compound & symmetry & theory & formation enthalpy [eV per atom] \\
\hline
GaGeMo18 & P4/n & ML-r²SCAN & -0.02 \\
NaBaNdMoO6 & F-43m & ML-r²SCAN & -2.75 \\
Na6Cu2In & Immm & ML-r²SCAN & 0.07 \\
Mn2Ga2Ag2Po3Te3 & Cm & ML-r²SCANh & -0.34 \\
Y6Mn3Ni7Ga2 & C2/m & ML-r²SCAN & -0.39 \\
Zn2CuSnBO5 & C222_1 & ML-r²SCANh & -1.65 \\
CaTa5Al10Ir2Rh4 & P1 & ML-r²SCAN & -0.69 \\
Hg2FeN2 & Ibam & ML-PBEsol & 0.25 \\